Estimates, from a fitted model

ML-estimated elastic constant C12 [gigapascals]:
Mo₃Sb₆.₆Te₀.₄: 74
cadmium hydride CdH₂: 25
Cs₂SeBr₆: 10
Ca-Ti compound CaTi₃: 47
tantalum fluoride Ta₃F₇: 45
Nb₅SiP₂: 130
Ge3Ru7: 190
manganese cadmium iron oxide Mn₃CdFe₈O₁₆: 140
SnF3: 17
Cr-Ga-Ni compound CrGaNi: 120
Sn0.9In0.1: 41
Al0.8712Ni3.04Si0.0088Ta0.08: 150
ordered ClCs₀.₅K₀.₅: 7.9
cesium oxide CsO₁₀: 9
La-Y compound La₀.₆₉Y₀.₃₁ [#166]: 23
Ta-Zr compound Ta₀.₈₆Zr₀.₁₄: 140
manganese strontium fluoride Mn₀.₈₅Sr₀.₁₅F₂: 67
lead magnesium niobium oxide PbMg₀.₄₇Nb₀.₅₃O₃: 80
V0.8Cr0.2: 130
Pb-Mo compound Pb₇Mo₃: 47
calcium carbide Ca₂C: 17
CdClF: 41
Eu-Ru compound EuRu₂ [#227]: 90
titanium zirconium carbide Ti₁.₈₈Zr₀.₁₂C₀.₉₂: 100